crystal & space group & system & theory & remark & result \\
\hline
Sc3SbS2 & C2/m & - & ML-r²SCAN+rVV10 & - & elastic modulus 138 GPa \\
Ba5Os2O10 & C2221, #20 & at a temperature of 300 K & ML-r2SCAN meta-GGA & - & median lifetime of the phonons responsible for heat conduction 5.9 ps \\
Sb9H9Cl3 & P-1, #2 & - & ML-r²SCAN+rVV10 & - & elastic modulus 16.8 GPa \\
Zr3TiPd4 & Pmmm & - & ML-r2SCAN meta-GGA & - & elastic modulus 86 GPa \\
ordered Ge2NTe0.5Se0.5 & P-6m2, #187 & - & ML-r2SCAN meta-GGA & probably metallic, and in good metals electrons carry most of the heat & amorphous limit of the lattice thermal conductivity 0.603 W/m·K \\
Sc3AuO2 & Immm, #71 & - & ML-r²SCAN+rVV10 & - & solar energy absorption of an opaque layer 47.8 % \\
TaMn2VTe8 & P-1 & - & ML-r2SCAN meta-GGA & - & abs(P(E_F)) 50.5 % \\
Ca3Zn6(B3O10)(BO3)2F & P-1, #2 & - & ML-r2SCAN meta-GGA & - & elastic tensor component C12 89 GPa \\